Estimated by a model fitted to DFT

Cl on N's site next to In on B's site in BN (F-43m) was studied in ML-estimated HSE06 (remark: shallow levels aren't counted), where its +1/0 level below the conduction band minimum equals 1.21 eV.
A nearest-neighbor pair of an extra, interstitial nickel atom and an extra, interstitial hydrogen atom in cubic Sc2O3 was studied in ML-HSE06, where its association energy for H_i(+1) + Ni_i(+1) → H_i–Ni_i(+2) equals -0.16 eV.
Within ML-estimated HSE06, an interstitial Li atom with a single O atom replacing Hf as its nearest neighbour in monoclinic HfO2 (P21/c) is found to have an association energy for O_Hf(-1) + Li_i(+1) → O_Hf–Li_i(0) of 1.54 eV.
Within ML-estimated HSE06, Te on Si's site next to interstitial K in silicon (remark: shallow levels aren't counted) is found to have a position of the +3/+2 level above the VBM of 0.24 eV.
Within ML-estimated HSE06, a complex of Ag at a Si site and the Si vacancy in β-Si3N4 (P63/m) is found to have a pair binding energy (Ag_Si(-1) + v_Si(-1) → Ag_Si–v_Si(-2)) of 1.49 eV.
Within ML-estimated HSE06, the N_O substitutional defect with substitutional Ta on the Zn site as its nearest neighbour in B4 ZnO is found to have a binding energy (positive if they attract) (N_O(-1) + Ta_Zn(+3) → N_O–Ta_Zn(+2)) of 2.22 eV.
Ba migration by the interstitial mechanism in Ga2O3 (C2/m) (β-phase, charge +2) was studied in estimated r2SCAN, where its diffusion barrier equals 1.07 eV.
Within surrogate HSE06, the Al_Zr-Ti_Zr pair in HfZrO4 (Pc) (an ordered alloy) (remark: shallow levels aren't counted) is found to have a transition level below conduction band (-2/-3) of 0.33 eV.